Surrogate-model predictions

monoclinic HfO2, Ti replacing a Hf atom paired with a H atom at an interstitial site by ML-predicted HSE06 => binding energy (attraction positive) for Ti_Hf(0) + H_i(+1) → Ti_Hf–H_i(+1) 0.2 eV
4H-SiC, first-neighbour pair formed by the B-on-Si substitution and Bi occupying one Si site by ML-predicted HSE06 => binding energy with pair and constituents neutral 3.06 eV